# Neural-network predictions (not calculations)

With ML-HSE06, we obtain for AgCaSb(010) surface [Pnma] (from the bulk band edges) an E$_{vac}$ − E$_{VBM}$ of 3.65 eV.

Calculations on Sn$_4$Mn$_2$TiZrS$_{10}$(130) surface [Cmc2$_1$] (from the bulk band edges) with ML-HSE06 yield an E$_{vac}$ − E$_{VBM}$ of 5.43 eV.